Estimates, from a fitted model

Columns: ML-estimated band gap [electronvolts]; ML-estimated thermal conductivity [W/(cm K)]; ML-estimated bulk modulus K [GPa]; ML-estimated Debye temperature [kelvin]
Cu₂In₀.₂Si₀.₈S₃ | 2.30, 0.013, 90, 330
ordered Tl₂Te₁.₇₅S₁.₂₅ | 0.89, 0.0055, 21, 120
TbPPdO₅ | 2.19, 0.044, 110, 390
Y₄Se₃O₄ (Amm2, No. 38) | 1.88, 0.035, 90, 310
BaCaMg₀.₈Zn₀.₂P₂ | 1.69, 0.016, 48, 320
Sr3Ti1.9Si0.1O5F4 | 3.50, 0.021, 100, 420
KSbP2O6 (P21) | 4.24, 0.020, 28, 300
Gd₃Al₅Se₁₂ | 2.45, 0.012, 51, 250
Li₂Co₂WS₆ | 1.19, 0.021, 40, 270
RuSi₀.₃Ge₀.₇ | 0.20, 0.053, 190, 400
Na6TaTlAs4 | 1.12, 0.010, 27, 200
LiZn₀.₉₇Cd₀.₀₃PS₄ | 3.31, 0.023, 34, 300
Na₅Lu₃Te₁₀O₂₇ | 3.83, 0.013, 39, 270
Co₀.₈Ni₀.₂I₂ | 2.51, 0.013, 17, 130
Ba2NaSeO6 | 3.70, 0.022, 90, 390
S2PClO4 (C2/c) | 4.42, 0.030, 14, 230